# Surrogate-model predictions for possibly hypothetical materials (not first-principles results)

cubic Ir in Fm-3m, dilute solid solution of gallium / ML-r2SCAN meta-GGA / solution energy referenced to the solute's elemental chemical potential -0.46 eV
tetragonal Th2SnTe2 in I4/mmm / ML-r2SCAN meta-GGA / bulk modulus B0 68 GPa